Predictions of a model fitted to DFT for real and hypothetical materials (not calculations):

When cubic YSc<sub>4</sub>Ag [F-43m, No. 216] is calculated with ML-r2SCAN, the universal anisotropy factor A<sub>U</sub> is 0.078.